Provenance: each value below was estimated by a machine-learned model emulating the named method, and none was calculated or measured. Some random noise has been added.

Using surrogate r2SCAN, we find that the segregation energy per atom (most stable interface position minus a position inside the semiconductor) for an interface between TaC (rock salt) and SiGe(110) containing S at a site normally held by Si (remark: an idealized interface) is -3.16 eV.
For a system consisting of S substituting for Si at the interface of SiGe(110) with an overlayer of Mo (remark: an idealized interface), the surrogate r2SCAN best-site segregation energy is -3.0 eV.
System: the Hf interstitial at the junction of Hf5Ge3 (Mn5Si3 type) and Ge(111) (remark: an idealized interface); functional: surrogate r2SCAN; segregation energy (negative when the best interface site is more stable than a site inside the semiconductor): -3.02 eV.
[surrogate r2SCAN] The interface segregation energy for a single Al atom replacing Si where Hf2Cu meets Si(110) (remark: an idealized interface) is -1.4 eV.
For a substitutional Mg atom at the buried interface of Ta5Si3-covered Ge(001) (remark: an idealized interface), the energy of segregation (dopant at the optimal interface site minus dopant in the semiconductor) at the surrogate r2SCAN level of theory is -2.58 eV.
In surrogate r2SCAN, the segregation energy per atom (most stable interface position minus a position inside the semiconductor) associated with substitutional S on the Si site at the V3Ge/Si(111) interface (remark: an idealized interface) is -2.5 eV.
Our surrogate r2SCAN estimate of the segregation energy (best interface site versus semiconductor bulk, negative values favour pile-up) for Li at an interstitial site at the plane of contact between amorphous ErLaO3 and Si(001) (remark: an idealized interface; a learned potential made the glass) is -1.8 eV.
In the case of an extra Cu atom between lattice sites sitting between the TaGe2 film and the Si(110) surface (remark: an idealized interface), the segregation energy (minimum dopant energy over interface sites minus its energy within the semiconductor) from surrogate r2SCAN is -1.4 eV.
Within the surrogate r2SCAN approximation, the solute segregation energy (energy with the dopant at its preferred interface site less that with it in the semiconductor) for a single Ga atom replacing Ge located at the Ge(001)/ScCu2Ga boundary (remark: an idealized interface) takes the value -0.6 eV.
Within the surrogate r2SCAN approximation, the minimum segregation energy (interface minus semiconductor interior, at the most favourable site) for the F_i defect at the SiGe(001) face beneath a layer of amorphous Dy0.9Si0.1O1.55 (remark: an idealized interface; a learned potential made the glass) takes the value about -3.4 eV.
Turning to a single Hf interstitial placed at the CuAl-on-Si(001) interface (remark: an idealized interface), the surrogate r2SCAN interface segregation energy (referenced to the dopant inside the semiconductor, negative if the best interface site attracts it) amounts to -2.78 eV.
Q: What is the surrogate r2SCAN best-site segregation energy (interface minus semiconductor interior) for a single B atom replacing Si at the interface that Si(001) forms with CoAl (remark: an idealized interface)? A: -0.32 eV.
In the case of a single B atom replacing Si at the buried interface of Rh-covered SiGe(001) (remark: an idealized interface), the segregation energy per dopant atom from surrogate r2SCAN is about 0.2 eV.
With surrogate r2SCAN, the interfacial segregation energy for Ni at an interstitial site at the amorphous HfO2/Ge(001) interface (remark: an idealized interface; a learned potential made the glass) is about -0.4 eV.
Within the surrogate r2SCAN approximation, the dopant segregation energy (best interface site relative to the semiconductor interior, negative if the interface is preferred) for the Pd_i defect in the interfacial region of SrGe/Si(110) (remark: an idealized interface) takes the value -1.7 eV.
In the surrogate r2SCAN description of Ga at a site normally held by Si at the plane of contact between Nb3Ge and Si(001) (remark: an idealized interface), the segregation energy per dopant atom is -0.89 eV.
